Machine-learning estimates, not calculations

We ran estimated r²SCAN+rVV10 on the P4/mmm FePt(001)/P2₁/m PbTi₃O₇(100) interface (remark: this method failed a lab check: work of separation) and found that its interfacial work of separation is 1.09 J/m2.
We ran estimated r²SCAN+rVV10 on the Pm3̄m YZn(110)/I4̄2d SiO₂(110) interface (remark: this method failed a lab check: work of separation) and found that its interfacial work of separation is 2.44 J/m2.
We ran estimated r²SCAN+rVV10 on P63/mmc Cr2AlC(0001) on P63/mmc CuS(0001) and found that its interfacial work of separation is 4.46 J/m2.
When the Cmcm ZrSi₂(001)/Pbcn V₂C(110) interface is calculated with estimated r²SCAN+rVV10, the interfacial work of separation is 4.21 J/m2.
We ran estimated r²SCAN+rVV10 on the P4̄2₁c Pd₄Se(100)/I4̄2d CuBSe₂(101) interface (remark: this method failed a lab check: work of separation) and found that its interfacial work of separation is 2.06 J/m2.
When I4/mcm Ni2B(101) on I41md NbP(001) is calculated with estimated r²SCAN+rVV10, the interfacial work of separation is 4.91 J/m2.
We ran estimated r²SCAN+rVV10 on the Pm3̄m Ni₃Ge(110)/Fd3̄m Ge(110) interface (remark: this method failed a lab check: work of separation) and found that its interfacial work of separation is 3.66 J/m2.
When the Fd3̄m TiW(110) [bcc (110)]/P4₂/mnm FeF₂(110) interface is calculated with estimated r²SCAN+rVV10 (remark: this method failed a lab check: work of separation), the interfacial work of separation is 2.12 J/m2.